Calculated results with some random noise added

With approximate HSE06, we obtain for N on O's site next to a vacancy of O in HfZrO4 (space group Pc) (an ordered alloy) (remark: a level of N_O–v_O may be missing) a transition level above valence band (-1/-2) of 5.16 eV.
Calculations on a Cl–N defect pair (Cl(O)–N(O)) in alpha-Al₂O₃ with approximate HSE06 (remark: the host may rearrange around Cl_O–N_O(-2); at or just beyond a band edge in HSE06) yield a transition level above valence band (0/-2) of 7.9 eV.
Calculations on a La–La defect pair (La(Hf)–La(Hf)) in monoclinic HfO₂ with approximate HSE06 (remark: the host may rearrange around La_Hf–La_Hf(+1); a lower state of La_Hf–La_Hf(+1) may be missing; the host may rearrange around La_Hf(+1)) yield a binding energy (positive if they attract) (La_Hf(0) + La_Hf(+1) → La_Hf–La_Hf(+1)) of 0.95 eV.
Calculations on a B–P defect pair (B(C)–P(C)) in 4H-SiC (space group P6₃mc, no. 186) with approximate HSE06 yield a binding energy (positive if they attract) (B_C(-1) + P_C(+1) → B_C–P_C(0)) of 0.53 eV.